formula; symmetry; method; result
Al15Sn7AsSe28S; P212121; ML-HSE06; electronic permittivity 6.63
Cu4CoCrO8; C2/c; ML-r²SCAN+U and HSE06; electronic permittivity 7.55
BeNbGeRhPbO8; P-1; ML-HSE06; electronic permittivity 5.03
Ge5Si11; P1; ML-r2SCAN; electronic permittivity 12.7
Al2Ca2SiO7; P-42_1m; ML-HSE06; electronic permittivity 2.71
In2SrAs2; P6_3/mmc; ML-r2SCAN; electronic permittivity by r2SCAN 12.0
V2USiO7; Pmma; ML-HSE06; electronic permittivity 4.65
Gd2ZrO5; Cmcm; ML-r²SCAN+U and HSE06; electronic permittivity 3.56
ZnCdO2; Pmn2_1; ML-HSE06; electronic permittivity 4.61
Cu4Ga8In3ScS16; P-1; ML-r2SCAN; electronic permittivity by r2SCAN 7.31
Nb3Rb2KFr6Se12; Cm; ML-r2SCAN; electronic permittivity by r2SCAN 3.84
NaV4O9; Pc; ML-r²SCAN+U and HSE06; electronic permittivity 4.64
C6H4ClN3O4; P2_1; ML-r²SCAN and r²SCAN+rVV10; electronic permittivity 3.13
Sc2Sr2O5; R-3m; ML-r2SCAN; electronic permittivity 3.77
BaGeS2O8; Cm; ML-r2SCAN; electronic permittivity 2.86
DyTaO4; C2/c; ML-HSE06; electronic permittivity 4.09
Fe2Be2GeSiO8; R3; ML-HSE06; electronic permittivity 3.15
In5AsP4; R3m; ML-r2SCAN; electronic permittivity 10.3
FeLa2LiO6; R-3; ML-HSE06, on the structure from r²SCAN; electronic permittivity 5.68
Ir2SnBa4O12; R-3m; ML-HSE06; electronic permittivity 5.41
AgMn2InSe4; I-42m; ML-r²SCAN+rVV10 and HSE06; electronic permittivity 6.14
BiScO3; P6_3/mmc; ML-HSE06, on the structure from r²SCAN; electronic permittivity in HSE06 5.20
SrTeSe2; Aea2; ML-HSE06; electronic permittivity 9.6
FeIrO3; R3; ML-HSE06; electronic permittivity 8.6